Learned estimates of DFT results for possibly hypothetical materials:

Within ML-r2SCAN+U and HSE06, Zn(NO3)2 in Pa-3 is found to have a n of 1.592.

Within ML-hybrid DFT (HSE06), W2Ba3O9 in R-3c, rhombohedral is found to have a n of 1.94.

Cu3AsS3 in R-3 was studied in ML-r2SCAN, of the electrons alone, at long wavelengths, where its n equals 3.67.

CaTa2O6 (calcium metatantalate) in P-31m, trigonal was studied in ML-r2SCANh, of the electrons alone, at long wavelengths, where its n equals 1.94.

Within ML-r2SCAN and r2SCAN+rVV10, CdAg2GeSe2S2 in C2, monoclinic is found to have a n of 2.72.

LiVF6 in P-1, triclinic was studied in ML-hybrid DFT (HSE06), where its n equals 1.539.

InCuTeS in Cc, monoclinic was studied in ML-hybrid DFT (HSE06), where its n equals 2.93.

Within ML-HSE06, on the structure from r2SCAN+U, of the electrons alone, at long wavelengths, Ga2FeO4 in I4_1/amd, tetragonal is found to have a n of 1.96.